Machine-learning estimates, not calculations

- CuScO2 (10-10) [P63/mmc]/SrS (100) [Fm-3m]: ML-r2SCAN+rVV10 work of interfacial separation 0.49 J m⁻²
- FeAl6 (111) [Cmcm]/B (01-12) [R-3m]: ML-r2SCAN+rVV10 (remark: this method failed a lab check: work of separation) work of interfacial separation 3.35 J m⁻²
- P-3m1 Mg3Sb2(10-11) on P212121 BaSiO3(001): ML-r2SCAN+rVV10 work of interfacial separation 0.88 J m⁻²
- Ta (111) [Im-3m]/Ti2GaC (0001) [P63/mmc]: ML-r2SCAN+rVV10 work of interfacial separation 4.01 J m⁻²
- LiOH (001) [P4/nmm]/SrMg2N2 (10-11) [P-3m1]: ML-r2SCAN+rVV10 work of interfacial separation 0.79 J m⁻²
- SrTl (100) [Pm-3m]/Nb (100) [Im-3m]: ML-r2SCAN+rVV10 work of interfacial separation 2.32 J m⁻²
- Mo2B (211) [I4/mcm]/TaB2 (0001) [P6/mmm]: ML-r2SCAN+rVV10 work of interfacial separation 5.69 J m⁻²
- TiSi2 (021) [Cmcm]/Li2Se (111) [Fm-3m]: ML-r2SCAN+rVV10 (remark: this method failed a lab check: work of separation) work of interfacial separation 0.44 J m⁻²
- Pd4Se (100) [P-421c]/YFeO3 (001) [Pnma]: ML-r2SCAN+rVV10 (remark: this method failed a lab check: work of separation) work of interfacial separation 1.88 J m⁻²
- Cu2O (110) [Pn-3m]/ScTaO4 (110) [P2/c]: ML-r2SCAN+rVV10 work of interfacial separation 1.24 J m⁻²
- Ir (111) [Fm-3m]/Hf2Ge (112) [I4/mcm]: ML-r2SCAN+rVV10 work of interfacial separation 4.77 J m⁻²
- NbC (100) [Fm-3m]/ZnSb (010) [Pbca]: ML-r2SCAN+rVV10 (remark: this method failed a lab check: work of separation) work of interfacial separation 1.03 J m⁻²
- ScAs (100) [Fm-3m]/PbSb2O6 (10-12) [P-31m]: ML-r2SCAN+rVV10 (remark: this method failed a lab check: work of separation) work of interfacial separation 1.47 J m⁻²
- Ni2Si (001) [Pnma]/AlN (11-20) [P63mc]: ML-r2SCAN+rVV10 (remark: this method failed a lab check: work of separation) work of interfacial separation 2.18 J m⁻²
- YCuS2 (100) [Pnma]/KSnAs (10-10) [P63mc]: ML-r2SCAN+rVV10 work of interfacial separation 0.68 J m⁻²
- Im-3m Nb(100) on Fd-3m LuIr2(100): ML-r2SCAN+rVV10 work of interfacial separation 5.17 J m⁻²